Estimated by a model fitted to DFT

{"compound": "gold (001)/zinc oxide (11−20) (wurtzite structure)", "method": "ML-r2SCAN+rVV10", "remark": "this method failed a lab check: a work of adhesion's change between two substrates", "work of separation [J/m²]": 1.14}
{"compound": "CsCl-type TbZn (111) deposited on fcc cobalt (111)", "method": "ML-r2SCAN+rVV10", "work of separation [J/m²]": 3.34}
{"compound": "cubic nickel monoaluminide (110) deposited on half-Heusler VFeSb (110)", "method": "ML-r2SCAN+rVV10", "remark": "this method failed a lab check: work of separation", "work of separation [J/m²]": 3.59}
{"compound": "Cmcm CrB(021) on R-3 La4Ti3O12(0001)", "method": "ML-r2SCAN+rVV10", "remark": "this method failed a lab check: work of separation", "work of separation [J/m²]": 2.28}